Fm-3m NbN(100) on Pbam Bi2Al4O9(001) | ML-r²SCAN+rVV10 with HSE06 band edges (remark: this method failed a lab check) | barrier height ΦBn: 1.1 eV